Surrogate-model predictions for real and hypothetical materials (not simulated directly)

[ML-DFT (r2SCAN)] MnFeZn2 (Cmmm), (021) surface: work function Φ = 4.21 eV
[ML-DFT (r2SCAN)] ScIn3Pt2 (P6/mmm, No. 191): estimated VBM–CBM gap = 0.00 eV
[ML-hybrid DFT (HSE06)] Ag2MgSnSe4 (I-4), Sn vacancy (remark: further charges may be stable): acceptor ionization energy (1-/0) = 1.15 eV
[ML-DFT (r2SCAN)] amorphous SiO2/HfO2 with an oxide layer of Ge, at 10.9×10¹⁴ cations/cm² (remark: a learned potential made the glass; this method failed a lab check; the HfO2 is largely crystalline): change in threshold voltage = -0.060 V
[ML-r2SCAN+rVV10 with HSE06 band edges] P42/nmc ZrO2 (001)/R-3c LaAlO3 (10-14) junction: valence band offset (ZrO2 relative to LaAlO3) = -0.39 eV
[ML-HSE06 + spin-orbit coupling] InN0.3125Sb0.6875/Al0.9375Ga0.0625P interface, coherently strained to (001)-oriented GaSb (remark: this method failed a lab check): valence band offset (InN0.3125Sb0.6875 relative to Al0.9375Ga0.0625P) = 0.97 eV
[ML-r2SCAN+rVV10 with HSE06 band edges] Pm-3m YZn(110) on C2/m AlNbO4(001) (remark: this method failed a lab check): n-SBH = 0.36 eV
[ML-r2SCAN and r2SCAN+rVV10] CuSbTe2 (P3m1): high-frequency dielectric constant = 29.4